Estimated by a model fitted to DFT

Im-3m Fe(100) on P6/mmm YbSi2(11-20) by estimated r2SCAN+rVV10 → interfacial work of separation 3.71 J/m²
Pnma PdSi(111) on Fd-3m Si(111) by estimated r2SCAN+rVV10 (remark: this method failed a lab check: work of separation) → interfacial work of separation 2.52 J/m²
Ti₂O(011̄1) [P3̄m1] with a Tm(0001) [P6₃/mmc] overlayer by estimated r2SCAN+rVV10 → interfacial work of separation 2.71 J/m²
HfH₂(101) [I4/mmm] with a ThRh₃(111) [Pm3̄m] overlayer by estimated r2SCAN+rVV10 → interfacial work of separation 3.1 J/m²
YGe₃(010) [Cmcm] with an Ac(110) [Fm3̄m] overlayer by estimated r2SCAN+rVV10 → interfacial work of separation 2.77 J/m²
TiRu(100) [Pm3̄m] with a Ta(110) [Im3̄m] overlayer by estimated r2SCAN+rVV10 → interfacial work of separation 5.24 J/m²
I4/mmm ZrAl3(001) on I-42d CuAlTe2(001) by estimated r2SCAN+rVV10 (remark: this method failed a lab check: work of separation) → interfacial work of separation 1.39 J/m²
Sc₂Se₃(001) [Fddd] with a LaGaO₃(001) [Pnma] overlayer by estimated r2SCAN+rVV10 → interfacial work of separation 1.36 J/m²
Fe₄N(100) [Pm3̄m] with a Ta₂Se(001) [P4/nmm] overlayer by estimated r2SCAN+rVV10 → interfacial work of separation 1.73 J/m²
P-3m1 MgI2(0001) on P-3m1 Mg3Sb2(10-11) by estimated r2SCAN+rVV10 → interfacial work of separation 0.21 J/m²
YPtSb(100) [F4̄3m] with a TiW(100) [Fd3̄m] [bcc (100)] overlayer by estimated r2SCAN+rVV10 (remark: this method failed a lab check: work of separation) → interfacial work of separation 2.83 J/m²
RbHoSe₂(101̄1) [R3̄m] with a WN(101̄0) [P6̄m2] overlayer by estimated r2SCAN+rVV10 (remark: this method failed a lab check: work of separation) → interfacial work of separation 0.34 J/m²
BaTiO₃(100) [P4mm] with a CoPt(001) [P4/mmm] overlayer by estimated r2SCAN+rVV10 (remark: this method failed a lab check: work of separation) → interfacial work of separation 1.98 J/m²
TiGa₃(001) [I4/mmm] with a Ti₂O₃(0001) [R3̄c] overlayer by estimated r2SCAN+rVV10 → interfacial work of separation 2.01 J/m²
Si₃Ge(112) [P4̄m2] [diamond structure (110)] with a HfMo₂(110) [Fd3̄m] overlayer by estimated r2SCAN+rVV10 (remark: this method failed a lab check: work of separation) → interfacial work of separation 4.42 J/m²
P-3m1 Sc2C(0001) on P-3m1 Co2AlSi2(0001) by estimated r2SCAN+rVV10 → interfacial work of separation 3.43 J/m²